Estimates, from a fitted model

Columns: ML-estimated band gap [electron-volts]; ML-estimated highest Raman-active frequency [cm-1]; ML-estimated energy of formation [eV/atom]; ML-estimated polycrystalline shear modulus [gigapascals]; ML-estimated Debye temperature θ_D [K]
CrV0.75Al0.25S3 | 0.53 444 -1.05 45.2 407
Sr0.92Ba0.08Sc2S4 | 2.42 377 -2.28 39.6 369
MgAl2Te0.16Se1.84S2 | 3.55 483 -1.34 22.5 295
CsPb0.95Zn0.05Br3 | 2.44 145 -1.43 7.3 120
ZrSnSe4 | 0.94 263 -0.96 19.6 198
Y2(CN2)3 | 4.11 2234 -0.83 36.9 432
In1.54Ga0.46HgSe4 (I-4) | 1.55 246 -0.56 17.6 179
cubic Zn0.85Cd0.15Sc2S4 (#227) | 2.08 381 -1.81 32.7 357
ordered CuTe0.5S1.5 | 1.32 366 -0.19 22.5 263
Li3P0.4As0.6O4 | 6.25 1042 -2.38 39.3 574
AgSn0.93Bi0.07Se2 | 0.70 178 -0.32 16.3 169
Ga0.94Al0.06Sb | 0.79 298 -0.22 33.2 273
Sr3Mn3InSb2P3 | 0.60 315 -0.85 30.6 260
SrSiHgSe4 | 2.59 443 -1.00 17.7 188
Gd2Mg6P4Se19 | 2.14 451 -1.01 18.9 225
BaLi2SiSe4 | 3.21 475 -1.43 19.0 232
Al2O1.2Se1.8 | 3.78 822 -1.91 21.3 290
La2Nb2Cr2O11 | 2.46 820 -3.07 77 476
Gd2W0.8Mo1.2S7 | 0.88 436 -1.46 42.5 307
KInSn0.95Si0.05S4 | 2.57 421 -0.88 10.0 187
Mn2BeTe3 | 1.83 393 -0.50 18.8 198
BaAgBiSe3 | 0.98 172 -0.96 20.3 181
Sr2NiP8OsO20 | 3.38 1295 -2.43 30.2 381
tetragonal MgSiAg2O4 (#121) | 2.83 929 -2.01 22.4 291
Lu0.26Er0.74PO4 | 8.28 1076 -3.39 66 492
Al4GaSb5 | 1.42 336 -0.26 31.0 288
orthorhombic LaSeO (#64) | 1.76 435 -2.87 37.6 291
BaO0.9S0.1 | 3.53 291 -2.81 31.2 259
Cs2NaLaBr3Cl3 | 6.03 237 -2.34 8.7 157
Zn0.46Cd0.54Te | 1.83 179 -0.53 17.6 183
In3CuGeSe7 | 1.28 275 -0.53 18.6 203